Estimated by a model fitted to DFT

When O on Zn's site next to interstitial Li in wurtzite ZnO is calculated with ML-estimated HSE06 (remark: shallow levels aren't counted), the energy of the 0/-1 transition below the conduction band bottom is 0.77 eV.
When Nb on interstitial sites with charge +3 in InP (zinc-blende) is calculated with ML-r2SCAN, the diffusion barrier is 1.51 eV.